Values estimated by a neural network (not calculations).

[ML-r²SCAN] SrAu₂(111) surface (Fd3̄m): work function Φ = 2.62 eV
[ML-r²SCAN] Lu₄MgC₃(101̄2) surface (P6₃/mmc): work function Φ = 3.02 eV